Estimated by a model fitted to DFT

The Zr_Ga-F_i pair in β-Ga2O3 (C2/m) was studied in ML-HSE06, where its binding energy evaluated at the host's own trapped hole's level equals 0.12 eV. A single N interstitial adjacent to Sn substituting for Hf in monoclinic HfO2 (P21/c) was studied in ML-HSE06 (remark: shallow levels aren't counted), where its thermodynamic charge transition level (-3/-5) from the valence band equals 5.12 eV. Y on Si's site next to interstitial F in low quartz (SiO2) was studied in ML-estimated HSE06, where its binding energy (positive if they attract) (Y_Si(-1) + F_i(-1) → Y_Si–F_i(-2)) equals -0.19 eV. A nearest-neighbor pair of the Al vacancy and C at an Al site in θ-Al2O3 was studied in estimated HSE06, where its binding energy with the Fermi level at the conduction band's bottom equals -1.01 eV. A complex of a Be_Zn substitution and germanium on the indium site in InGaZnO4 (P2/m) (an ordered alloy) was studied in ML-predicted HSE06, where its reaction energy gain for Be_Zn(0) + Ge_In(+1) → Be_Zn–Ge_In(+1) equals -0.01 eV. An extra, interstitial N atom beside a Ca atom occupying a Ga site in wurtzite GaN was studied in estimated HSE06 (remark: shallow levels aren't counted), where its ε(0/-1) measured down from the conduction band edge equals 0.72 eV. Within ML-estimated HSE06, the Ga_P-I_P pair in zinc-blende InP (F-43m) is found to have a binding energy with pair and constituents neutral of 1.68 eV. O on As's site next to Zr on Ga's site in In0.5Ga0.5As, with In and Ga in alternate (001) planes (the real alloy is mostly random) was studied in surrogate HSE06, where its binding energy of the 0 complex equals 0.52 eV. Within surrogate r2SCAN, Hf atom at an interstitial site [+2] in CdTe (zinc-blende) is found to have an energy barrier for diffusion (excluding formation) of 1.02 eV. Within ML-estimated HSE, N on Si's site next to vanadium (V, which isn't a vacancy) on Si's site in diamond cubic Si (Fd-3m) (remark: shallow levels aren't counted) is found to have an E_CBM - E(0/-1) of 0.05 eV. Within ML-HSE06, the nearest-neighbour configuration of Ta at a site normally held by Ge and the Ni_i defect in rutile GeO2 (remark: shallow levels aren't counted) is found to have a (+3/+2) level measured from the valence band maximum of 1.46 eV. Within ML-estimated HSE06, the Be_Si-V_N complex in sinoite (Si2N2O) is found to have a fixed-charge binding energy for Be_Si(+1) + v_N(+1) → Be_Si–v_N(+2) of 3.19 eV. Mo_i^+3 in TiO2 (rutile) was studied in ML-estimated r2SCAN, where its energy barrier for diffusion (excluding formation) equals 1.72 eV. Within ML-estimated HSE06, N substituting for O adjacent to an interstitial Mn atom in Hf0.5Zr0.5O2 in hafnia's polar orthorhombic form, with Hf and Zr in alternate (001) planes is found to have a binding energy (positive if they attract) (N_O(-1) + Mn_i(-1) → N_O–Mn_i(-2)) of 0.08 eV. Within ML-HSE06, a complex of substitutional Al on the Si sublattice and a vacant Si site in SiGe, ordered as zinc blende (the real alloy is random) (remark: shallow levels aren't counted) is found to have a +1/0 thermodynamic level (from VBM) of 0.14 eV. The O_As-O_i pair in zinc-blende GaAs was studied in ML-estimated HSE06, where its fixed-charge binding energy for O_As(-1) + O_i(0) → O_As–O_i(-1) equals 0.91 eV.